ML-r2SCAN predicts that cadmium zirconium nitride (CdZr₆N₄) [Cmcm, no. 63] has an imaginary dielectric function ε2 (interband only) at 1.5 eV of 24.5.